Estimates, from a fitted model

Table. ML-estimated band gap energy [electron-volts].
Ta5.98W0.02BrCl11 = 1.29
Al0.95Cu0.5Se3.05 = 1.47
Li3Ni0.08Zn1.92SbO6 = 3.93
K2SnS3 = 2.84
PbNb2Fe2S11 = 0.94
Ba0.02Ca0.98H2O2 = 6.54
Cs2PdCl4F2 = 2.03
Ti3YbSb2H5O15 = 3.30
K3V2AsTe11 = 0.64
Sb3In4S10 = 1.72
Sr3As0.38P0.62N = 1.27
NiS0.95Se0.05 = 0.30
EuWO3 = 0.62
P2SiS4 = 2.83
Mg0.99Mn0.01F2 = 11.15
Nd0.08Dy1.92O3 = 5.09
Zn0.98Ba0.02Se (No. 216) = 2.71
K5P3Sn = 1.21
CrHg3Ca2O8 = 2.50
As0.43P0.57 (No. 64) = 0.20
Cmmm Cu2HfS4 = 0.95
Cs2CuCo0.03As0.97Te3 = 1.06
Mg0.75Zn0.25Sc2Te4 = 1.01
KPb0.66Sn0.34I3 = 1.68